{"formula": "HfRu(110) (Pm-3m)/Ca3GeO(121) (Imma) interface", "xc": "ML-r2SCAN+rVV10", "interface dipole potential step ΔV [eV]": 2.30}
{"formula": "CdGaInSe3S", "sg": "P1", "xc": "ML-r2SCAN+rVV10 shifted to the HSE06 gap", "ideal solar cell efficiency for a 0.5 μm thick absorber with direct absorption only [%]": 15.4}
{"formula": "CoScTe", "sg": "Pnma", "xc": "ML-r2SCAN meta-GGA", "ω_p,min [eV]": 0.65}
{"formula": "Ba2SnTe3F2", "sg": "Pnma", "case": "(001) slab", "xc": "ML-r2SCAN meta-GGA", "E − E_VBM of occupied surface states [eV]": 0.185}